Ca2LaCu4 (R-3m)
functional: ML-r²SCAN
plasma frequency: 3.59 eV

YRu2Sb2 (I4/mmm)
functional: ML-r²SCAN
plasma frequency: 3.77 eV

Er7Ni2Te2 (Imm2)
functional: ML-r²SCAN
plasma frequency: 1.97 eV

BaPdGaSn2 (I-4m2)
functional: ML-r²SCAN
plasma frequency: 4.07 eV

Ba2AlCu3Sn4 (P-4m2)
functional: ML-r²SCAN
plasma frequency: 4.15 eV

TbTi2Si2 (R3m)
functional: ML-r²SCAN
plasma frequency: 2.38 eV

Mg2Zn5Ga8Pd4 (I4/m)
functional: ML-r²SCAN
plasma frequency: 4.86 eV

V4Rh2Pt3 (C2/m)
functional: ML-r²SCAN
plasma frequency: 2.65 eV

CaLaY4Sc4Zn2 (C2/m)
functional: ML-r²SCAN
plasma frequency: 1.53 eV

Mn6CuSb (Amm2)
functional: ML-r²SCAN
plasma frequency: 2.94 eV

Sc2ZnIn (Fm-3m)
functional: ML-r²SCAN
plasma frequency: 3.30 eV

La4TiRhSe2 (Fm-3m)
functional: ML-r²SCAN+rVV10
plasma frequency: 2.17 eV

Ce3In9Pd12Pt10 (P-3m1)
functional: ML-r²SCAN
plasma frequency: 2.84 eV

V6Fe16Si7 (Fm-3m)
functional: ML-r²SCAN
plasma frequency: 1.62 eV

NbFeAgPt (Pmmm)
functional: ML-r²SCAN
plasma frequency: 3.59 eV

Mn4InBi (F-43m)
functional: ML-r²SCAN
plasma frequency: 2.75 eV